These calculated values have been blurred a little, so none is exact

{"compound": "β-Ga2O3", "system": "single Mg atom replacing Ga and Hf on the Ga sublattice on neighbouring sites", "method": "approximate HSE06", "equilibrium binding energy at the conduction band's bottom [eV]": 0.9}
{"compound": "α-quartz SiO2", "system": "Al at a site normally held by Si and B on the Si sublattice on neighbouring sites", "method": "approximate HSE06", "-1/-2 level below the conduction band minimum [eV]": 3.86}
{"compound": "HfO2", "space_group": "Pca21", "system": "Al on Hf's site next to Ti on Hf's site", "method": "approximate HSE06", "neutral-state association energy [eV]": 0.43}
{"compound": "hexagonal GaN", "system": "As on N's site next to F on N's site", "method": "approximate HSE06", "+2/0 charge-state transition energy above the VBM [eV]": 1.65}
{"compound": "wurtzite AlN", "system": "substitutional Zn on the Al site immediately neighbouring a vacant Al site", "method": "approximate HSE06", "remark": "Zn_Al–v_Al can rearrange into a lower defect; v_Al can rearrange into a lower defect", "energy released by the reaction Zn_Al(-1) + v_Al(+1) → Zn_Al–v_Al(0) [eV]": 0.33}
{"compound": "diamond cubic Si", "system": "O interstitial beside a Si vacancy", "method": "approximate HSE06", "association energy for v_Si(+1) + O_i(0) → v_Si–O_i(+1) [eV]": 1.62}
{"compound": "4H-SiC", "system": "nearest-neighbour pair of a single P atom replacing C and Si on the C sublattice", "method": "approximate HSE06", "pair binding energy at total charge +1 [eV]": 0.27}
{"compound": "alpha-Al2O3", "space_group": "R-3c", "system": "one F atom in place of a host O atom immediately neighbouring Zn substituting for Al", "method": "approximate HSE06", "fixed-charge binding energy for F_O(+1) + Zn_Al(0) → F_O–Zn_Al(+1) [eV]": 0.11}
{"compound": "monoclinic ZrO2", "space_group": "P21/c", "system": "substitutional fluorine on the oxygen sublattice paired with germanium at a zirconium site", "method": "approximate HSE06", "thermodynamic charge transition level (+1/-1) from the valence band [eV]": 3.33}
{"compound": "tetragonal SrTiO3", "system": "Mg atom occupying a Ti site paired with Na replacing a Sr atom", "method": "approximate HSE06", "remark": "sensitive to the host's soft mode; the perfect host can distort, which the reference lacks; the host may rearrange around Mg_Ti–Na_Sr(0); the host may rearrange around Mg_Ti(0)", "binding energy associated with Mg_Ti(0) + Na_Sr(-1) + h⁺ → Mg_Ti–Na_Sr(0) [eV]": 0.94}
{"compound": "germanium", "system": "extra, interstitial Li atom beside Al substituting for Ge", "method": "approximate HSE06", "binding energy (positive if they attract) (Fermi level at mid-gap) [eV]": 0.48}
{"compound": "crystalline InGaZnO4, with Ga and Zn ordered in rows", "system": "Li on Zn's site next to Zn on Ga's site", "method": "approximate HSE06", "binding energy (positive if they attract) (Li_Zn(0) + Zn_Ga(0) → Li_Zn–Zn_Ga(0)) [eV]": 0.29}